| Crystal | Theory | Remark | ρ [g/cm^3] |
|---|---|---|---|
| Ta7Ni3 glass | ML-DFT (r2SCAN) | a learned potential made the glass | 15.0 |